Machine-learning estimates, not calculations

With estimated HSE06, we obtain for Pt at a Si site next to a K atom at an interstitial site in diamond cubic Si (space group Fd-3m) an energy lowering upon pairing, Pt_Si(-1) + K_i(+1) + e⁻ → Pt_Si–K_i(-1) of 0.81 eV. With ML-estimated HSE06, we obtain for Ga on Al's site next to Te on O's site in θ-Al2O3 an energy lowering upon pairing, Ga_Al(0) + Te_O(0) → Ga_Al–Te_O(0) of 0.3 eV. Calculations on one Cr atom in an interstitial position as a nearest neighbour of the Li_i defect in rock-salt MgO with estimated HSE06 yield a charge-neutral pair binding energy of 0.5 eV. Calculations on Ge substituting for Ga adjacent to a single Cl atom replacing N in wurtzite GaN (space group P63mc) with estimated HSE06 yield a binding energy (Fermi level at the valence band's top) of -1.36 eV.